| compound | symmetry | functional | estimated least direct gap slope with log volume [eV] |
|---|---|---|---|
| Ba3Tl2Se2O10 | P-1 | ML-r2SCAN | 2.63 |
| Pb3Br8 | P-3m1 | ML-r2SCAN+rVV10 | 1.05 |